We used a machine-learned model to estimate what the named method would give for every value below; these are not calculations or measurements. Some random noise has been added.

According to ML-r2SCAN, the dopant segregation energy (best interface site relative to the semiconductor interior, negative if the interface is preferred) for LaNi3 on Si(111) with the Al_i defect at the interface (remark: an idealized interface) equals -2.6 eV.
For a pair of adjacent defects in La2O3 (P-3m1) comprising Pd on the La sublattice and Bi on the O sublattice, the defect-pair binding energy (all species neutral, positive for attraction) at the ML-HSE06 level of theory is 2.78 eV.
Using ML-HSE06, we find that the trap binding energy (last interstitial only, all species neutral, positive if trapped) for the TeV cluster in Ge with an extra Na atom between lattice sites attached is 1.17 eV.
For the centre in ZrSiO4 (I41/amd) resulting from the capture of one Au atom in an interstitial position by the O vacancy, the complex binding energy (sum of the two neutral formation energies minus that of the neutral pair) expected from ML-HSE06 is about 6.4 eV.
The short answer is that the ML-HSE06 pairwise binding energy for an extra Zr atom between lattice sites as a nearest neighbour of the Pt_i defect in Y2O3 (Ia-3) (remark: all defects neutral) is 2.6 eV.
For Ni(111) on α-silicon nitride-type Si3N4(0001) with an amount of S equivalent to 0.11 ML where the two meet (remark: not checked against measurements), the ML-r2SCAN work of separation (relaxed, with the impurity staying on whichever surface gives the lower energy) is 1.40 J/m².
System: C at a site normally held by Si at the boundary between Si(001) and a film of Ta2C (remark: an idealized interface); functional: ML-r2SCAN; dopant segregation energy (best interface site relative to the semiconductor interior, negative if the interface is preferred): about -0.7 eV.
The entry for the Rh2Si/Si(111) heterointerface hosting the As_Si substitutional defect (remark: an idealized interface) records the ML-r2SCAN best-site segregation energy as about -1.1 eV.
Density functional theory with ML-r2SCAN puts the relaxed work of adhesion for a film of K(110) on TaN-ended tungsten carbide-type TaN(10-11) with Mn impurities at 1.4e15 cm⁻² at the interface (remark: not checked against measurements) at 1.0 J/m².
System: an interface between HfSn and Si(001) containing interstitial C (remark: an idealized interface); functional: ML-r2SCAN; interfacial segregation energy (energy at the preferred interface site, taking the semiconductor interior as zero): about -2.0 eV.
Here the energy of segregation (dopant at the optimal interface site minus dopant in the semiconductor) for substitutional Bi sitting between the Li (bcc) film and the Si(111) surface (remark: an idealized interface) is given by ML-r2SCAN as -2.1 eV.
The value we adopt for the ML-r2SCAN relaxed work of adhesion of an overlayer of Al(111) on B-ended aluminium diboride-type HfB2(0001) with F at a dose of 1.3e15 cm^-2 at the buried interface (remark: not checked against measurements) is 1.8 J/m2.
System: one Sb atom in place of a host Ge atom at the interface that Ge(111) forms with Ir2Si (remark: an idealized interface); functional: ML-r2SCAN; solute segregation energy (energy with the dopant at its preferred interface site less that with it in the semiconductor): -1.17 eV.
For the interfacial work of separation for Au(001) deposited over an amount of C equivalent to 0.80 ML on YF3(111) (β-YF3 structure) (remark: not checked against measurements), the ML-r2SCAN value is about 0.0 J/m2.
We report the ML-r2SCAN segregation energy (energy change on moving the dopant from inside the semiconductor to its most stable interface site) for substitutional B located at the Ge(001)/TiSi2 (C54) boundary (remark: an idealized interface) as -0.6 eV.
